Learned estimates of DFT results for known or invented materials (not first-principles results):

stack with a mixed oxide of gadolinium (75%) and indium (25%) between amorphous SiO2 and amorphous HfO2 by ML-r2SCAN (remark: a learned potential made the glass; this method failed a lab check; the HfO2 is largely crystalline) → ΔV_th -0.368 V
Hf2Ni on GaP (001) by ML-r2SCAN with HSE06 band edges (remark: this method failed a lab check) → Schottky barrier to the conduction band 1.04 eV
stack with a mixed oxide of indium (75%) and polonium (25%) between amorphous SiO2 and amorphous HfO2 by ML-r2SCAN (remark: a learned potential made the glass; this method failed a lab check; the HfO2 is largely crystalline) → ΔV_th -0.438 V
β-Al0.75In0.25GaO3/β-Al0.25In0.5Ga1.25O3 on β-In0.25Ga1.75O3(010) by an ML model of a dielectric-dependent hybrid + SOC (remark: this method failed a lab check) → conduction band discontinuity ΔE_c (positive if higher in β-Al0.25In0.5Ga1.25O3) -0.74 eV
Zn2P2O7 (C2/m), N on O's site by ML-HSE06 (remark: further charges may be stable) → charge-state transition level (-/0) referenced to the VBM 1.67 eV
a-Al0.8Sc0.15Si0.05O0.61N0.61 by ML-r2SCAN+rVV10 (remark: a learned potential made the glass) → ΔE_f -2.30 eV per atom
Y2Mo3O12 (Pba2) by ML-HSE06 → estimated energy gap 5.12 eV
trigonal Cs6Al2Cu (P-3m1, #164) by ML-r2SCAN → unscreened plasma frequency 1.94 eV
Co(0001) on HfGeO4(112) (scheelite structure) by ML-r2SCAN+rVV10 with HSE06 band edges → Schottky barrier to the conduction band 2.81 eV
Zn3GeS2 (C2/m) by ML-r2SCAN+rVV10 → estimated energy gap 0.09 eV
triclinic Rb2NbWF12 (P-1, #2), 300 K by ML-r2SCAN+U → phonon thermal conductivity of the isotopically pure crystal 0.56 W/m·K
rhombohedral GdGaO3 (R-3c, #167) by ML-PBEsol+U → optical permittivity ε_opt 4.91